Values estimated by a neural network for known or invented materials (not first-principles results).

monoclinic ordered Y2AsTe0.5Se0.5 (P2/m); ML-r²SCAN+rVV10; interband ε2 (5 eV) 9.3